For comparison, Pr5As3 has an ML-estimated shear modulus of 27.1 GPa.

For comparison, Nd2Gd2BaO7 (I4/mmm, tetragonal) has an ML-estimated shear modulus of 57 GPa.

For comparison, Rb3NaCr2S8 has an ML-estimated shear modulus of 7.3 GPa.